According to ML-DFT (r2SCAN), Pu6As4P8Ir9Au3 (Cm) has an atomisation energy per atom including spin-orbit effects of 5.08 eV atom⁻¹.
According to ML-DFT (r2SCAN), Ni8ScLa3 (R3m, #160) has an atomisation energy per atom including spin-orbit effects of 4.62 eV atom⁻¹.
At the ML-DFT (r2SCAN) level, AuAgMoMg (F-43m, #216) shows an atomisation energy per atom including spin-orbit effects of 3.39 eV atom⁻¹.
According to ML-DFT (r2SCAN), Ru5Sn2In2Li5 (R-3m, #166) has an atomisation energy per atom including spin-orbit effects of 3.62 eV atom⁻¹.